1. Ba2 Ge5 Tb3 Te9 (C2/m, #12): ML-r²SCAN+rVV10 plasma frequency ωp 1.83 eV
2. I-4 Cu2ZnGeTe4(001) on P42/mnm ZnF2(110), fit 2: ML-r²SCAN+rVV10 (remark: this method failed a lab check) work of separation (WoS) 0.46 J/m²
3. Al1 Ga2 Y2(103) surface (Immm, #71): an ML model of the study of adsorption in HSE06+D4 (starting from r²SCAN's structures) CO adsorption energy (HSE06+D4) -1.59 eV
4. Ge5 S7 Se2 Zn4 (P-3, #147), temperature: 300 K: ML-r²SCAN+rVV10 isotope-pure lattice thermal conductivity (LTC) 4.4 W/(m K)
5. TaIr/zinc sulfide (001): ML-DFT-r2SCAN interfacial energy γ 1.25 J/m²
6. Sb3Au on amorphous ZrO2: ML-DFT-r2SCAN (remark: a learned potential made the glass) unrelaxed W_sep 0.34 J/m²
7. MgZn4Se5 (I-4): ML-r²SCAN and r²SCAN+rVV10 clamped-ion dielectric permittivity ε(∞) 5.88
8. In0.6875Ga0.3125P/Al0.4375Ga0.5625As0.8125Sb0.1875 on In0.25Ga0.75As(001): ML-HSE06 + spin-orbit coupling (remark: this method failed a lab check) electron barrier from In₀.₆₈₇₅Ga₀.₃₁₂₅P into Al₀.₄₃₇₅Ga₀.₅₆₂₅As₀.₈₁₂₅Sb₀.₁₈₇₅ 0.38 eV